Properties predicted by machine learning for real and hypothetical materials:

Q: What does ML-r²SCAN+rVV10 give for Ag₃CuBr₅ in Ibam, No. 72?
A: The electron effective mass is 8.0 mₑ.

Task: estimate the ML-r²SCAN result for CuCoS₂ in R3̄m, No. 166.
Answer: electron effective mass 0.50 mₑ

Task: estimate the ML-r²SCAN result for PbHfF₆ in R3̄m, No. 166.
Answer: electron effective mass 0.98 mₑ

Q: What does ML-r²SCAN+rVV10 give for NaAg₃BI₃Br₄ in I4̄2m, No. 121?
A: The electron effective mass is 0.33 mₑ.

Task: estimate the ML-r²SCAN result for Ba₂SrTi₃O₉ in Cmm2, No. 35.
Answer: electron effective mass 0.79 mₑ

Task: estimate the ML-r²SCAN result for potassium perbromate in Pnma, No. 62.
Answer: electron effective mass 0.82 mₑ

Q: What does ML-r²SCAN+U give for Ca₃Fe₃SbGe₂O₁₄ in P321, No. 150?
A: The electron effective mass is 6.5 mₑ.

Q: What does ML-r²SCAN+rVV10 give for RbLaMgCl₆ in P3̄1c, No. 163?
A: The electron effective mass is 39 mₑ.

Q: What does ML-r²SCAN+rVV10 give for Ba2Ag2HfS5 in C2/m?
A: The electron effective mass is 0.52 mₑ.

Task: estimate the ML-r²SCAN result for LiLa(TeO₄)₂ in P3̄m1, No. 164.
Answer: electron effective mass 0.62 mₑ

Task: estimate the ML-r²SCAN result for NaCu2TaS4 in I-42m.
Answer: electron effective mass 1.32 mₑ

Q: What does ML-r²SCAN give for Cu(BF₄)F in C2/c, No. 15?
A: The electron effective mass is 23.9 mₑ.

Task: estimate the ML-r²SCAN+rVV10 result for N₁₂H₁₆B₂Mg in P2₁/c, No. 14.
Answer: electron effective mass 0.98 mₑ

Task: estimate the ML-r²SCAN+U result for LiCa₂Mo₇O₁₃ in P2₁/m, No. 11.
Answer: electron effective mass 5.3 mₑ

Q: What does ML-r²SCAN+rVV10 give for BaSr₇Bi₄H₄ in Cmm2, No. 35?
A: The electron effective mass is 0.63 mₑ.

Task: estimate the ML-r²SCAN result for Zr₂CoIrAs₂ in Pm, No. 6.
Answer: electron effective mass 1.91 mₑ

Task: estimate the ML-r²SCAN+rVV10 result for Rb₂AsCl₅ in I4mm, No. 107.
Answer: electron effective mass 1.11 mₑ

Q: What does ML-r²SCAN+U give for ZnMnF₄ in I4₁md, No. 109?
A: The electron effective mass is 0.48 mₑ.

Q: What does ML-r²SCAN give for Li3SbTe3 in R3c?
A: The electron effective mass is 0.50 mₑ.

Task: estimate the ML-r²SCAN result for Li₂MnLaO₆ in C2, No. 5.
Answer: electron effective mass 4.3 mₑ

Q: What does ML-r²SCAN give for La₂MoN₄ in Fddd, No. 70?
A: The electron effective mass is 0.70 mₑ.

Q: What does ML-r²SCAN+rVV10 give for MgCdBe2Te4 in C2?
A: The electron effective mass is 0.41 mₑ.

Task: estimate the ML-r²SCAN+rVV10 result for Be2OTe in Pnma.
Answer: electron effective mass 0.51 mₑ

Task: estimate the ML-r²SCAN+rVV10 result for Ba₄As₂O in Cmce, No. 64.
Answer: electron effective mass 0.36 mₑ